# Machine-learning estimates for materials that may not exist

ML-DFT-HSE06 run on (103) HgGa2SiSb4 surface [#121], from the bulk band edges finished: ionisation energy = 4.7 eV
ML-DFT-r2SCAN run on (11-20) HCa3BiO6 surface [#167], from the bulk band edges finished: ionisation energy = 4.6 eV
ML-DFT-HSE06 run on (100) LaAuSe2 surface [#57], from the bulk band edges finished: ionisation energy = 5.6 eV
ML-DFT-r2SCAN run on (211) Al2CS surface [#122], from the bulk band edges finished: ionisation energy = 5.9 eV
ML-DFT-HSE06 run on (011) Y3SbO7 surface [#20], from the bulk band edges finished: ionisation energy = 7.2 eV
ML-DFT-HSE06 run on (100) Ba2Cr2Te2O11 surface [#11], from the bulk band edges finished: ionisation energy = 5.0 eV
ML-DFT-HSE06 run on (10-17) LiNO3 surface [#148], from the bulk band edges finished: ionisation energy = 8.5 eV
ML-DFT-HSE06 run on (10-2) C8H8Br2NiSb2S2 surface [#15], from the bulk band edges finished: ionisation energy = 5.8 eV
ML-DFT-HSE06 run on (0001) K6CdP2Te surface [#166], from the bulk band edges finished: ionisation energy = 2.8 eV
ML-r2SCAN+rVV10 run on (100) SrSnSe2 surface [#14], from the bulk band edges finished: ionisation energy = 5.1 eV
ML-r2SCAN+U run on (10-10) FeGeSbO6 surface [#163], from the bulk band edges finished: ionisation energy = 7.7 eV
ML-DFT-HSE06 run on (101) RbWP2S6 surface [#2], from the bulk band edges finished: ionisation energy = 5.3 eV
ML-DFT-r2SCAN run on (010) ScTaO4 surface [#30], from the bulk band edges finished: ionisation energy = 8.3 eV
ML-DFT-HSE06 run on (001) GaB26As27 surface [#5], from the bulk band edges finished: ionisation energy = 5.1 eV
ML-DFT-r2SCAN run on MgSnP2 [P-4m2], (100) surface, from the bulk band edges finished: ionisation energy = 5.6 eV
ML-DFT-HSE06 run on (100) YRhO3 surface [#62], from the bulk band edges finished: ionisation energy = 5.6 eV